Estimates for ideal, clean interfaces

Compound  Method  Remark  Work of separation [J/m^2]
orthorhombic CaSnO3 (010)/tetragonal AgGaSe2 (101) interface  surrogate r2SCAN+rVV10  -  0.6
rhombohedral PdCoO2 (0001)/hexagonal ScB2 (0001) interface  surrogate r2SCAN+rVV10  -  6.9
body-centered cubic K (110)/hexagonal Ti2AlC (0001) interface  surrogate r2SCAN+rVV10  -  0.87
Fddd RuAl2(111) on Fm-3m HoN(100)  surrogate r2SCAN+rVV10  -  1.99
monoclinic ZrTe3 (001)/tetragonal BaMoO4 (001) interface  surrogate r2SCAN+rVV10  this method failed a lab check: work of separation  0.29
Sr (111) in contact with VSi-ended V3Si (001)  surrogate r2SCAN+rVV10  this method has passed no lab check, and failed one on pairs that react  1.92
face-centered cubic Pt (111)/monoclinic Pt3Si (10-1) interface  surrogate r2SCAN+rVV10  -  3.36
hexagonal TaB2 (0001)/tetragonal ZnCN2 (110) interface  surrogate r2SCAN+rVV10  this method failed a lab check: work of separation  1.82
cubic RuGe (100)/trirutile MgSb2O6 (001) interface  surrogate r2SCAN+rVV10  -  2.76
tetragonal ScVO4 (101)/cubic NaF (100) interface  surrogate r2SCAN+rVV10  -  0.75
C2/m Ni3Sn4(001) on Fm-3m SnF3(100)  surrogate r2SCAN+rVV10  this method failed a lab check: work of separation  0.45
monoclinic MoO2 (100)/hexagonal AlN (11-20) interface  surrogate r2SCAN+rVV10  this method failed a lab check: work of separation  3.24
hexagonal YCu5 (10-10)/cubic HfRu (100) interface  surrogate r2SCAN+rVV10  -  4.2
hexagonal WC (10-10)/cubic MgAg (100) interface  surrogate r2SCAN+rVV10  -  2.92
cubic GaN (111)A/trigonal ZrS2 (0001) interface  surrogate r2SCAN+rVV10  -  1.27
Na(110) on LiF(001) (rock salt structure)  surrogate r2SCAN+rVV10  this method failed a lab check: a work of adhesion's change between two substrates  0.21
Ir (001) in contact with HfGeO4 (112)  surrogate r2SCAN+rVV10  this method failed a lab check: a work of adhesion's change between two substrates  2.13
orthorhombic ZrPtGe (101)/rhombohedral NaTmS2 (0001) interface  surrogate r2SCAN+rVV10  this method failed a lab check: work of separation  1.1
hexagonal NiAs (10-10)/orthorhombic PdSe2 (001) interface  surrogate r2SCAN+rVV10  this method failed a lab check: work of separation  0.45
hexagonal MoN (10-11)/orthorhombic BaCu2S2 (100) interface  surrogate r2SCAN+rVV10  this method failed a lab check: work of separation  2.34
hexagonal NbN (10-10)/rhombohedral Ba3As2O8 (0001) interface  surrogate r2SCAN+rVV10  this method failed a lab check: work of separation  0.47
cubic LuMg (100)/rhombohedral B6As (10-11) interface  surrogate r2SCAN+rVV10  this method failed a lab check: work of separation  4.27
Pm-3m SrMg(100) on I41/amd Mo2N(001)  surrogate r2SCAN+rVV10  -  2.75
monoclinic ZrSe3 (001)/loellingite FeAs2 (010) interface  surrogate r2SCAN+rVV10  -  0.28